Surrogate-model predictions for known or invented materials (not first-principles results):

Q: What does ML-PBEsol give for the (100) VGaGe surface in Fdd2?
A: The vacuum work function is 4.26 eV.

Q: What does an ML model of a dielectric-dependent hybrid + SOC give for β-Ga2O3/β-Al1.25Ga0.75O3 on β-Ga2O3(−201) (remark: this method failed a lab check)?
A: The band offset VBM(β-Ga2O3) − VBM(β-Al1.25Ga0.75O3) is 0.27 eV.

Q: What does ML-r2SCAN+rVV10 give for mercuric chloride in Im-3m?
A: The estimated band-gap energy is 2.49 eV.

Task: estimate the ML-r2SCAN+rVV10 result for the (11-21) surface of NiAu2As2 in P-3m1.
Answer: vacuum work function 4.97 eV

Q: What does ML-HSE06 give for boron replacing zinc in Bi2ZnAg2Cs2 in C2/m (remark: further charges may be stable)?
A: The (1+/0) CTL above the VBM is 0.72 eV.

Task: estimate the ML-r2SCAN+rVV10 result for TlTcICl6 in C2.
Answer: effective mass of a hole (m*_h) 4.9 m0

Q: What does ML-r2SCAN+rVV10 give for the CuPd(110)/dinickel silicide (100) (Co2Si structure) interface (remark: this method failed a lab check)?
A: The W_sep is 3.48 J m-2.

Task: estimate the ML-r2SCAN result for KCu2H3Te2O10 in C2/m.
Answer: CBM effective mass 6.0 m0

Q: What does ML-r2SCAN give for FeNiGe in P-3m1?
A: The plasma energy is 4.31 eV.

Q: What does ML-r2SCAN+rVV10 with HSE06 band edges give for P63/mmc Ru(10-10) on Pnma Nd2S3(100) (remark: this method failed a lab check; 4f levels left out)?
A: The n-SBH is -0.28 eV.

Q: What does ML-r2SCAN+rVV10 give for barium hexafluoroarsenate in P1?
A: The CBM effective mass is 0.95 m0.

Q: What does ML-r2SCAN+rVV10 give for Nd5AgSe8 in I4cm (remark: without LO-TO splitting)?
A: The highest Γ-point phonon frequency is 200 1/cm.